Machine-learning estimates, not calculations

Task: estimate the surrogate r2SCAN+rVV10 result for a CoSi(111) (P2<sub>1</sub>3)/Pd<sub>7</sub>Se<sub>4</sub>(110) (P2<sub>1</sub>2<sub>1</sub>2) stack.
Answer: interfacial work of separation 3.02 J m⁻²